Estimates for ideal, clean interfaces

Calculations on TaTe2(20-1) (C2/m) with a Ni5Ge3(110) (C2) overlayer with estimated r2SCAN+rVV10 yield a work of separation per unit area of 1.21 J/m^2.
Calculations on V8N(110) (P4_2/mnm) with a ThGe(100) (Fm-3m) overlayer with estimated r2SCAN+rVV10 yield a work of separation per unit area of 3.35 J/m^2.
Calculations on Pmc21 ScAlN2(110) [wurtzite (10-10)] on Fm-3m KI(100) with estimated r2SCAN+rVV10 yield a work of separation per unit area of 0.78 J/m^2.
With estimated r2SCAN+rVV10, we obtain for Ag2SO4(011) (Fddd) with a RbGeI3(110) (Pm-3m) overlayer a work of separation per unit area of 0.4 J/m^2.
Calculations on Cr3Si(100) (Pm-3n) with a NiSi(001) (Pnma) overlayer with estimated r2SCAN+rVV10 yield a work of separation per unit area of 4.04 J/m^2.
With estimated r2SCAN+rVV10, we obtain for Pb(001) on a Bi2O3(−101) (bismite type) substrate (remark: this method failed a lab check: a work of adhesion's change between two substrates) an interface separation energy of 0.55 J/m^2.
With estimated r2SCAN+rVV10, we obtain for Fm-3m Ag(110) on P4/mmm TiAl(110) a work of separation per unit area of 2.45 J/m^2.
Calculations on Ba3SiO5(001) (I4/mcm) with a LaSb(100) (Fm-3m) overlayer with estimated r2SCAN+rVV10 (remark: this method failed a lab check: work of separation) yield a work of separation per unit area of 0.73 J/m^2.
Calculations on B(10-11) (R-3m) with a MnTiO3(0001) (R-3) overlayer with estimated r2SCAN+rVV10 yield a work of separation per unit area of 2.85 J/m^2.
Calculations on Pbcn W2C(101) on R-3m MoB2(10-11) with estimated r2SCAN+rVV10 yield a work of separation per unit area of 5.28 J/m^2.
With estimated r2SCAN+rVV10, we obtain for Si2N2O(110) (Cmc2_1) with a Nb3Au(110) (Pm-3n) overlayer (remark: this method failed a lab check: work of separation) a work of separation per unit area of 2.97 J/m^2.
Calculations on P2/c ZnWO4(111) on P2/c ScNbO4(11-1) with estimated r2SCAN+rVV10 yield a work of separation per unit area of 1.27 J/m^2.
Calculations on Zr(0001) on a BaSO4(100) (baryte type) substrate with estimated r2SCAN+rVV10 (remark: this method failed a lab check: a work of adhesion's change between two substrates) yield an interface separation energy of 1.15 J/m^2.
Calculations on P4/mmm FeNi(100) on P42/mnm TiO2(110) with estimated r2SCAN+rVV10 (remark: this method failed a lab check: work of separation) yield a work of separation per unit area of 1.88 J/m^2.
Calculations on Ge2As2Te5(0001) (P-3m1) with a ZrRh3(110) (Pm-3m) overlayer with estimated r2SCAN+rVV10 (remark: this method failed a lab check: work of separation) yield a work of separation per unit area of 2.4 J/m^2.
With estimated r2SCAN+rVV10, we obtain for TiSi2(111) (Fddd) with a TiSe(10-10) (P6_3/mmc) overlayer a work of separation per unit area of 1.63 J/m^2.